Surrogate-model predictions

compound	theory	remark	work of separation [J/m²]
SrTl(110)/CuGaSe2(103) interface	estimated r2SCAN+rVV10	this method failed a lab check: work of separation	1.36
HoTl(110)/InSb(110) interface	estimated r2SCAN+rVV10	this method failed a lab check: work of separation	1.37
Nb3Pt(110)/VNi3(001) interface	estimated r2SCAN+rVV10	-	4.6
TiAl(110)/FeRh(100) interface	estimated r2SCAN+rVV10	-	3.7
Pm-3m BaMoO3(110) on Pm-3m ErMg(100)	estimated r2SCAN+rVV10	-	2.86
TmAu(100)/Gd2BiO2(001) interface	estimated r2SCAN+rVV10	-	2.71
LaB6(111)/FeP2(001) interface	estimated r2SCAN+rVV10	this method failed a lab check: work of separation	2.34
NbAs(001)/SmRh(111) interface	estimated r2SCAN+rVV10	-	3.5
Ti5Se4(110)/TaBO4(110) interface	estimated r2SCAN+rVV10	this method failed a lab check: work of separation	0.78
TiSi2(001) [Cmcm]/LaVO4(001) interface	estimated r2SCAN+rVV10	this method failed a lab check: work of separation	0.86
Cmcm CrB(010) on P42/mnm SnO2(110)	estimated r2SCAN+rVV10	this method failed a lab check: work of separation	2.48
K(110) on WB(110) (α-MoB structure)	estimated r2SCAN+rVV10	this method has passed no lab check, and failed one on pairs that react	1.18